Predictions of a model fitted to DFT for materials that may not exist (not simulated directly).

Calculations on the (100) surface of Cu2CdGeF2S2 (C2) with ML-RPBE yield an adsorption energy of OH by RPBE of 0.72 eV.
Calculations on a V$_{2}$AlN(10$\bar{1}$0) slab (#194) with ML-RPBE yield an adsorption energy of H by RPBE of -0.30 eV.